Q: What does ML-r²SCAN give for Na5Fe8S10 (space group I4/m)?
A: The shear modulus G is 19.5 GPa.

Q: What does ML-r2SCAN with HSE06 band edges give for a Bi vacancy (VBi) in monoclinic BiSb3Se6 (space group P21/m, #11) (remark: further charges may be stable)?
A: The ε(0/−1) − E_v is 0.02 eV.

Task: estimate the ML model of the study of adsorption in HSE06 (starting from r2SCAN's structures) result for the (10-10) surface of hexagonal Zr2SnC (space group P63/mmc, #194).
Answer: HSE06 adsorption energy of H -0.25 eV

Q: What does ML-r2SCAN+rVV10 with HSE06 band edges give for MgAl2C2(0001) (P-3m1) on a HfZrO4(001) (P21) [ferroelectric hafnia (100)] substrate, fit 3?
A: The hole barrier from MgAl2C2 into HfZrO4 is 3.74 eV.

Task: estimate the ML-HSE06 result for TlMgTeF (space group P4/nmm).
Answer: predicted energy gap 1.38 eV

Q: What does an ML model of a dielectric-dependent hybrid+SOC give for the β-Al0.5In0.25Ga1.25O3/β-Al1.25In0.5Ga0.25O3 heterojunction, strained to β-Al0.75In0.5Ga0.75O3 (−201) (remark: this method failed a lab check)?
A: The hole barrier from β-Al0.5In0.25Ga1.25O3 into β-Al1.25In0.5Ga0.25O3 is 0.14 eV.

Task: estimate the ML-r²SCAN result for the (001) surface of triclinic Cu7AgHg4As4S16 (space group P-1, #2) (from the bulk band edges).
Answer: E_vac − E_VBM 5.12 eV

Q: What does ML-r²SCAN give for Al6Pt2N9ClO15 (space group C2) (remark: without LO-TO splitting)?
A: The maximum zone-center phonon frequency (no LO-TO splitting) is 1800 cm⁻¹.

Task: estimate the ML model of a learned potential result for amorphous SiTaAlOxNy (Si:Ta:Al = 55:30:15, O:N = 67:33).
Answer: volumetric mass density 4.41 g/cc

Q: What does ML-r²SCAN give for Li2MgS2 (space group P42/nmc)?
A: The electronic contribution to the dielectric constant from r2SCAN is 3.66.

Q: What does ML-r²SCAN give for cubic Sr2YAsO6 (space group Fm-3m, #225)?
A: The m_e* is 0.48 m0.

Task: estimate the ML-r2SCAN+rVV10 result for monoclinic Cs10Si4Te8Mo4Se3 (space group P2/m, #10).
Answer: shear modulus G 7.6 GPa